{"compound": "amorphous S₀.₅₇Te₀.₃₇Ge₀.₀₆", "method": "ML-r2SCAN+rVV10", "remark": "a learned potential made the glass", "mass density ρ_m [g/cm3]": 3.86}
{"compound": "Ge in Pd at 500 K", "method": "ML-DFT (r2SCAN)", "grain boundary segregation free energy [eV]": -0.61}
{"compound": "KTaO₃/BiInO₃ heterojunction grown on Sr₀.₅Pb₀.₅Hf₀.₇₅Sn₀.₂₅O₃(001)", "method": "an ML model of a dielectric-dependent hybrid+SOC", "remark": "this method failed a lab check", "E_v(KTaO₃) - E_v(BiInO₃) [eV]": -0.59}
{"compound": "HfZrAs2S2", "space_group": "Imm2", "method": "ML-DFT (r2SCAN)", "bulk modulus B [GPa]": 111}
{"compound": "amorphous Al₀.₆₉Nb₀.₂₂Bi₀.₀₉Ox", "method": "ML-DFT (r2SCAN)", "remark": "a learned potential made the glass", "ε(0)": 13.2}
{"compound": "TiW(100) [bcc (100)] deposited on Ni(110)", "method": "ML-r2SCAN+rVV10", "remark": "this method failed a lab check", "work of interfacial separation [J m⁻²]": 5.09}
{"compound": "K2BeGeTe4", "space_group": "I-42m", "system": "(110) surface", "method": "ML-r2SCAN+rVV10", "IP [eV]": 3.26}
{"compound": "K₆Li₆HgAt₆O₅", "space_group": "P-1", "method": "ML-r2SCAN+rVV10", "m_e* [m_e]": 1.04}
{"compound": "YCuPd₄", "space_group": "Cmcm", "method": "ML-DFT (r2SCAN)", "E_form [eV per atom]": -0.56}
{"compound": "CdBe₄Se₂S₃", "space_group": "P2₁", "method": "ML-r2SCAN+rVV10", "E_form [eV per atom]": -1.00}
{"compound": "Mg₂Y/CdSe(10-10)", "method": "ML-DFT (r2SCAN)", "interface energy [J m⁻²]": -1.67}
{"compound": "Hf₇VO₁₆", "space_group": "P1", "method": "ML-r2SCAN0", "E_form [eV per atom]": -3.72}
{"compound": "Ca₃Mn₂CoO₁₂", "space_group": "P-1", "method": "ML-r2SCAN+U", "valence-band hole effective mass [m_e]": 8.5}
{"compound": "PbFe₂V₂O₈F₂", "space_group": "C2/m", "method": "ML-r2SCAN+U", "m_e* [m_e]": 11.6}
{"compound": "Si(100) deposited on Zr₃O(11-23), fit 2", "method": "ML-r2SCAN+rVV10", "remark": "this method failed a lab check", "work of interfacial separation [J m⁻²]": 3.38}
{"compound": "amorphous Se₀.₇Al₀.₂₂Si₀.₀₈", "method": "ML-r2SCAN+rVV10", "remark": "a learned potential made the glass", "mass density ρ_m [g/cm3]": 3.77}
{"compound": "MoSbSe", "space_group": "P-1", "method": "ML-r2SCAN+rVV10", "shear modulus [GPa]": 54}
{"compound": "BaTa₂O₆ (10-10)", "space_group": "R32", "method": "ML-DFT (r2SCAN)", "IP [eV]": 6.66}
{"compound": "CsZnBe₃F₉", "space_group": "P-6c2", "system": "calculated at 300 K", "method": "ML-DFT (r2SCAN)", "lattice contribution to thermal conductivity in the isotopically pure limit [W m-1 K-1]": 1.27}
{"compound": "K₆Pa₅NbClF₃₅", "space_group": "P1", "method": "ML-r2SCAN+rVV10", "E_form [eV per atom]": -3.71}
{"compound": "amorphous In₀.₄₈Ga₀.₃₇Te₀.₁₅Ox", "method": "ML-r2SCAN+rVV10", "remark": "a learned potential made the glass", "formation energy [eV per atom]": -1.83}
{"compound": "Mg2CdZnS4", "space_group": "I-42m", "system": "N on S's site, in the growth that favours it most", "method": "ML-r2SCAN with HSE06 band edges", "remark": "further charges may be stable", "midgap formation energy [eV]": 2.52}
{"compound": "SrSO4", "space_group": "Cmcm", "method": "ML-DFT (r2SCAN)", "remark": "without LO-TO splitting", "top zone-centre optical mode [cm^-1]": 1197}
{"compound": "Al8Co9Ir5Rh12", "space_group": "R-3m", "method": "ML-DFT (r2SCAN)", "predicted E_g [eV]": 0.00}
{"compound": "CaAl₂/AlGaN₂(000-1)", "method": "ML-r2SCAN with HSE06 band edges", "remark": "this method failed a lab check", "electron barrier height [eV]": 1.36}
{"compound": "Cu", "space_group": "Fm-3m", "system": "dilute Si solute", "method": "ML-DFT (r2SCAN)", "solution energy referenced to the solute's elemental chemical potential [eV]": -0.22}
{"compound": "AgLu₅S₈", "space_group": "C2/m", "method": "ML-G0W0 with spin-orbit coupling", "predicted E_g [eV]": 2.69}
{"compound": "Sr₃In₂P₄", "space_group": "C2/c", "method": "ML-DFT (r2SCAN)", "shear modulus [GPa]": 27.8}
{"compound": "ThCoAlH2", "space_group": "P63/mmc", "system": "(10-10) surface", "method": "ML-DFT (r2SCAN)", "work function [eV]": 3.66}
{"compound": "LiTa₂Co₂CuAl₂ (11-20)", "space_group": "R3m", "method": "ML-DFT (r2SCAN)", "DFT-r2SCAN adsorption energy of atomic nitrogen [eV]": -2.32}
{"compound": "Rh₃Ga₄Zn₂ (10-11)", "space_group": "P-3m1", "method": "ML-DFT (r2SCAN)", "work function [eV]": 4.40}
{"compound": "MoSb₂S", "space_group": "P2₁2₁2₁", "system": "neutral S vacancy defect (Vac_S), S-rich limit", "method": "ML-DFT (r2SCAN)", "E_f [eV]": 3.18}